Predictions of a model fitted to DFT for possibly hypothetical materials (not calculations)

formula  space group  system  method  result
ScV4Al8  I4/mmm  Al and V on each other's sites, charge: 0  ML-r²SCAN  formation energy of a pair of neighbouring anti-site defects 1.09 eV
Gd4N2S3  C2/m  -  ML-DFT-LDA  shear modulus μ 44.0 GPa
Tl2MgGeSe4  C2/c  (001)-oriented surface  ML-r2SCAN+rVV10  surface energy γ 0.29 J/m^2
lithium orthomolybdate (Li2MoO4)  C2/m  -  ML-HSE  estimated VBM–CBM gap 5.17 eV